Learned estimates of DFT results for possibly hypothetical materials.

Crystal; Space group; Functional; Remark; Result
amorphous Ti–W–B (58 at.% Ti, 37 at.% W and 5 at.% B); -; ML-r²SCAN; a learned potential made the glass; formation energy E_f 0.14 eV/atom
MoVRbO6; Cm, no. 8; ML-r²SCAN+rVV10; -; G 27.4 GPa
amorphous W52Y37B11 oxynitride with 24% N; -; ML-r²SCAN; a learned potential made the glass; static relative permittivity 15.5
interface of Si0.125Ge0.875 with Si0.8125Ge0.1875 on a (001) Si0.75Ge0.25 substrate; -; ML-HSE06 with spin–orbit coupling; this method failed a lab check; band offset VBM(Si0.125Ge0.875) − VBM(Si0.8125Ge0.1875) 0.70 eV